Estimated by a model fitted to DFT

ML-HSE06 hybrid DFT predicts that silicon-site tellurium next to a carbon interstitial (Te_Si–C_i) in 4H-SiC has an E_bind (Fermi level at the valence band maximum, positive if bound) of -2.39 eV.
ML-estimated HSE06 hybrid DFT predicts that hafnium-site strontium next to chromium in an interstitial position (Sr_Hf–Cr_i) in ferroelectric orthorhombic HfO2 has an E_bind (Fermi level at the conduction band minimum, positive if bound) of -0.33 eV.
ML-estimated HSE06 hybrid DFT predicts that oxygen-site nitrogen next to iron in an interstitial position (N_O–Fe_i) in m-ZrO2 (remark: shallow levels aren't counted) has a (0/+1) charge transition level above the VBM of 2.95 eV.
ML-predicted HSE06 hybrid DFT gives aluminum-site gallium next to aluminum-site phosphorus (GaAl–PAl) in sapphire (Al2O3) (remark: shallow levels aren't counted) a (0/+2) charge transition level below the CBM of 3.28 eV.
surrogate HSE06 hybrid DFT predicts that silicon-site beryllium next to potassium in an interstitial position (Be_Si–K_i) in α-quartz SiO2 [#154] has an E_bind (Fermi level at the conduction band minimum, positive if bound) of 0.43 eV.
ML-HSE06 hybrid DFT gives germanium-site nitrogen next to a germanium monovacancy (NGe–VGe) in zinc-blende SiGe (ordered alloy) (remark: shallow levels aren't counted) a (0/+1) charge transition level above the VBM of 0.04 eV.
ML-predicted HSE06 hybrid DFT gives titanium-site molybdenum next to carbon in an interstitial position (Mo_Ti–C_i) in rutile TiO2 [#136] (remark: shallow levels aren't counted) a (0/+1) charge transition level above the VBM of 2.71 eV.
ML-estimated HSE06 hybrid DFT predicts that aluminum-site sodium next to nitrogen in an interstitial position (Na_Al–N_i) in rhombohedral LaAlO3 has an E_bind ((Na_Al-N_i)′′′ from Na_Al′′ + N_i′, positive if bound) of -0.12 eV.
surrogate HSE06 hybrid DFT predicts that boron-site carbon next to boron-site titanium (CB–TiB) in h-BN [#194] has an E_bind (neutral defects, positive if bound) of 0.87 eV.
estimated HSE06 hybrid DFT gives a substitutional platinum dopant next to chromium in an interstitial position (Pt_Si–Cr_i) in diamond cubic Si (remark: shallow levels aren't counted) a (0/+1) charge transition level above the VBM of 0.36 eV.
surrogate HSE06 hybrid DFT predicts that a substitutional sulfur dopant next to lithium in an interstitial position (S_Ge–Li_i) in diamond-cubic Ge [#227] has an E_bind (neutral defects, positive if bound) of 0.61 eV.
ML-predicted HSE06 hybrid DFT gives magnesium-site rhenium next to beryllium in an interstitial position (Re_Mg–Be_i) in rock-salt MgO (remark: shallow levels aren't counted) a (+3/+4) charge transition level above the VBM of 2.66 eV.